ML estimates for known or invented materials

formula	space group	case	theory	remark	acceptor ionization energy (0/-) [eV]
TlSbS2 (thallium antimony disulfide)	I-42m	S-site vacancy	ML-HSE06	further charges may be stable	1.14
Mo2O3S	P3m1	O-on-Mo antisite	ML-HSE06	further charges may be stable	0.98
Ca6ZnCd3As4Se4	P-1	Ca-site vacancy	ML-HSE06	further charges may be stable	0.08
Ca3Ga2P4	C2/c	Li on Ca's site	ML-HSE06	further charges may be stable	0.00